{"formula": "CsMnIrH6", "sg": "P312", "xc": "ML-r²SCAN", "largest atomic moment [μB]": 4}
{"formula": "Ag2Cd3Cl8", "sg": "C2/m", "xc": "ML-r2SCAN+rVV10", "vibrational free energy (298 K) [meV/atom]": -46}
{"formula": "YMo2SbO9", "sg": "C2/c", "xc": "ML-r2SCAN+rVV10", "universal anisotropy index": 0.6}
{"formula": "NpOCl4", "sg": "I4/m", "xc": "ML-r2SCAN+rVV10", "distance to the next conduction band of its spin [eV]": 0.0}
{"formula": "R-3m CdCN2(11-20) on P-43m Ag3TaS4(110)", "xc": "ML-r2SCAN+rVV10 with HSE06 band edges", "conduction offset (film less substrate) [eV]": 0.4}
{"formula": "CuFeScIrS5", "sg": "Cmm2", "xc": "ML-r²SCAN", "volume [Å³/atom]": 18}
{"formula": "MgGeO3(110)/InGaAs2(100) [zincblende (110)] interface, lattice match 2", "xc": "ML-r2SCAN+rVV10", "shortest distance across [Å]": 2.0}
{"formula": "Pt4C2As", "sg": "Cmcm", "xc": "ML-r²SCAN", "lowest plasma frequency [eV]": 2.9}
{"formula": "YSi2In", "sg": "Pmma", "xc": "ML-r²SCAN", "net moment [μB/atom]": 0.00}
{"formula": "Zr5AlSn3", "sg": "P6_3/mcm", "xc": "ML-r²SCAN", "daylight through a 10 nm film [%]": 25}
{"formula": "AcBi2O4I(001)", "sg": "P4/mmm", "xc": "ML-r²SCAN", "predicted gap at face [eV]": 1.6}
{"formula": "RuAl(110) bonded to KMgF3(110) (cubic perovskite structure)", "xc": "ML-r2SCAN+rVV10", "spacing [Å]": 2.1}